Surrogate-model predictions

| Crystal | Method | Remark | Interfacial work of separation [J m-2] |
|---|---|---|---|
| orthorhombic Pd₇Se₄(010) deposited on tetragonal ZrH₂(101) | ML-estimated r2SCAN+rVV10 | - | 2.24 |
| cubic CuAu₃(110) deposited on tetragonal PrOI(001) | ML-estimated r2SCAN+rVV10 | this method failed a lab check: work of separation | 0.44 |
| orthorhombic Li₂PdO₂(011) deposited on monoclinic NiPS₃(001) | ML-estimated r2SCAN+rVV10 | - | 0.45 |
| cubic AlAs(110) deposited on rhombohedral CuAlO₂(01-12) | ML-estimated r2SCAN+rVV10 | - | 0.63 |
| tetragonal HfO₂(100) deposited on orthorhombic Sr₂SnS₄(010) | ML-estimated r2SCAN+rVV10 | - | 1.08 |
| W(110) [Pm-3n] deposited on orthorhombic Pt₂Ge₃(201) | ML-estimated r2SCAN+rVV10 | - | 4.2 |
| cubic Co(100) deposited on cubic YIr₂(100) | ML-estimated r2SCAN+rVV10 | - | 3.5 |
| cubic CuAu₃(100) deposited on cubic TmAu(100) | ML-estimated r2SCAN+rVV10 | - | 3.43 |
| cubic Bi₂Ru₂O₇(111) deposited on rhombohedral SrSn₂As₂(0001) | ML-estimated r2SCAN+rVV10 | - | 1.01 |
| Re(0001)/WO₃(001) | ML-estimated r2SCAN+rVV10 | this method failed a lab check: a work of adhesion's change between two substrates | 1.13 |
| tetragonal WSi₂(110) deposited on rhombohedral NiCl₂(0001) | ML-estimated r2SCAN+rVV10 | this method failed a lab check: work of separation | 0.39 |
| cubic PbTe(111) deposited on monoclinic BiSe₂(10-1) | ML-estimated r2SCAN+rVV10 | - | 0.5 |
| tetragonal Nb₅Si₃(110) deposited on tetragonal FePt(100) | ML-estimated r2SCAN+rVV10 | - | 4.26 |
| P6/mmm LaZn5(0001) on C2/m NbTe2(20-1) | ML-estimated r2SCAN+rVV10 | - | 1.16 |
| Fm-3m ScSe(100) on Im-3m Na(110) | ML-estimated r2SCAN+rVV10 | - | 0.49 |
| Cu(001) on La2O3(0001) (A-type sesquioxide structure) | ML-estimated r2SCAN+rVV10 | this method failed a lab check: a work of adhesion's change between two substrates | 0.98 |
| R3c BaB2O4(11-20) on R-3m RbNdS2(0001) | ML-estimated r2SCAN+rVV10 | - | 0.63 |
| cubic NiAl(110) deposited on cubic CuI(100) | ML-estimated r2SCAN+rVV10 | this method failed a lab check: work of separation | 0.76 |
| hexagonal BaAg₅(0001) deposited on trigonal HfTe₂(0001) | ML-estimated r2SCAN+rVV10 | - | 0.87 |
| rhombohedral Sb(01-15) deposited on cubic NbIr₃(110) | ML-estimated r2SCAN+rVV10 | - | 3.1 |
| tetragonal CuAu(001) deposited on monoclinic Al₂O₃(100) | ML-estimated r2SCAN+rVV10 | this method failed a lab check: work of separation | 1.11 |
| Rh(111)/LaInO₃(001) | ML-estimated r2SCAN+rVV10 | this method failed a lab check: a work of adhesion's change between two substrates | 1.94 |
| Tl(0001) on Ti-ended Ti2SC(0001) (211 MAX structure) | ML-estimated r2SCAN+rVV10 | this method has passed no lab check, and failed one on pairs that react | 2.3 |
| cubic Li(100) deposited on orthorhombic ScAlN₂(100) [wurtzite (11-20)] | ML-estimated r2SCAN+rVV10 | this method failed a lab check: work of separation | 1.55 |
| Pm-3m YAg(100) on Fm-3m Ag(110) | ML-estimated r2SCAN+rVV10 | - | 2.48 |
| hexagonal Os(0001) deposited on tetragonal TaO₂(110) | ML-estimated r2SCAN+rVV10 | - | 2.42 |
| cubic Au(111) deposited on hexagonal Re(0001) | ML-estimated r2SCAN+rVV10 | - | 3.16 |
| orthorhombic SrRuO₃(100) deposited on tetragonal NbGa₃(001) | ML-estimated r2SCAN+rVV10 | - | 2.49 |
| cubic RhSi(111) deposited on orthorhombic Ca₃SiO(110) | ML-estimated r2SCAN+rVV10 | this method failed a lab check: work of separation | 2.48 |
| V(110) on LaAlO3(10−10) (rhombohedral perovskite structure) | ML-estimated r2SCAN+rVV10 | this method failed a lab check: a work of adhesion's change between two substrates | 2.01 |
| cubic Pd₁₃Te₃(111) deposited on rhombohedral Sb(0001) | ML-estimated r2SCAN+rVV10 | - | 1.93 |
| hexagonal Ti₃SiC₂(0001) deposited on hexagonal ThIr₅(0001) | ML-estimated r2SCAN+rVV10 | - | 6.44 |